# A fitted model's guesses

ML-r2SCAN and r2SCAN+rVV10 run on BaSrLaBiO6 (space group P-1, no. 2) finished: static k value = 21.8
ML-DFT (r2SCAN) run on Hf3O3P2 (space group R-3, no. 148) finished: static k value = 20.4
ML-HSEsol run on Li2InIO6 (space group R3, no. 146) finished: static k value = 11.7
ML-r2SCAN+U, with HSE06's ε∞ run on NiSi(BO3)2 (space group R-3, no. 148) finished: static k value = 7.8
ML-hybrid DFT (HSE06) run on La2Er3Ga5O15 (space group I4/mmm, no. 139) finished: static k value = 23.6
ML-DFT (r2SCAN) run on Y9Nb3Te7Se14 (space group C2221) finished: static k value = 19.3
ML-DFT (r2SCAN) run on Ba2BiNbO6 (space group C2/m) finished: static k value = 95
ML-r2SCANh run on Mg2Hf3O8 (space group P31c, no. 159) finished: static k value = 14.6